These notes report only estimates from a machine-learned model of what the named methods would give, not calculations or measurements. Some random noise has been added.

The entry for a defect pair of a tellurium substitutional on oxygen and the zirconium interstitial in cassiterite (O2Sn) records the ML-HSE06 pairing energy (positive = bound) for neutral defects as 0.2 eV.
Our ML-HSE06 estimate of the E_bind for neutral pair from neutral constituents (energy released on pairing) for As on O's site next to Pd on Hf's site in HfO2 (Pca21) is 3.4 eV.
Using ML-HSE06, we find that the binding energy E<sub>b</sub> for neutral defects (positive if bound) for an As vacancy neighboring substitutional Ge on the Ga site in CuAu-I ordered GaInAs<sub>2</sub> (P-4m2, no. 115, ordered alloy) is about 1.1 eV.
In ML-HSE06, the binding energy (positive if they attract) (between neutral defects) associated with a defect pair of a Mo-for-Be substitution and Ti at an interstitial site in bromellite (BeO) is about 1.1 eV.
ML-HSE06 puts the binding energy of the complex for neutral defects (> 0 is attractive) for a defect pair of a substitutional F impurity at the O site and a substitutional Te impurity at the O site (FO–TeO) in alpha-quartz silica at -0.1 eV.
Checked the ML-HSE06 binding energy of the complex (positive if bound) for neutral defects for a complex of a Ta-for-Al substitution and a Ca-for-Al substitution in alpha-Al2O3 and got about 6.65 eV.
Method: ML-HSE06; property: Eb for neutral pair from neutral constituents (energy released on pairing); structure: a defect pair of Pt incorporated on the B sublattice and F in an interstitial position in hexagonal BN; value: 1.4 eV.
In ML-HSE06, the binding energy (positive if they attract) (between neutral defects) associated with Al on Mo's site next to As on S's site in 2H-MoS2 (P63/mmc) is 0.4 eV.
ML-HSE06 | interstitial Au next to interstitial Na in Si2N2O (Cmc21) | association energy (> 0 is attractive) for neutral pair from neutral constituents | 3.2 eV
Evaluating the binding energy of the complex for neutral pair from neutral constituents (isolated defects minus complex) for F on O's site next to Mg on Zr's site in monoclinic ZrO2 (P21/c) with ML-HSE06 gives 5.0 eV.
The entry for a vacancy of Se next to Ba on W's site in 2H-WSe2 (P63/mmc) records the ML-HSE06 association energy (neutral defects, positive = bound) as about 3.0 eV.
The ML-HSE06 data give the complex binding energy for neutral defects (positive means attraction) for the F-Ti pair (F_As–Ti_i) in CuAu-I ordered In0.5Ga0.5As (P-4m2, ordered alloy structure) as 1.3 eV.
Turning to the hafnium–tellurium complex (Hfᵢ–Te_P) in zincblende indium(III) phosphide, the ML-HSE06 E_bind (energy released on pairing) for neutral defects amounts to -0.3 eV.
When the O vacancy next to a Sc dopant on a N site (V_O–Sc_N) in sinoite (disilicon dinitride oxide) is treated with ML-HSE06, the binding energy (positive if they attract) (between neutral defects) is 2.6 eV.
